NdH₂Br (R3̄m, No. 166) / ML-HSE06 (remark: 4f levels left out) / predicted least direct gap: 3.15 eV
VK$_6$Cl$_8$ (P4$_2$/mcm, No. 132) / ML-r²SCAN+U+rVV10 shifted to the HSE06 gap / refractive index at long wavelengths: 1.574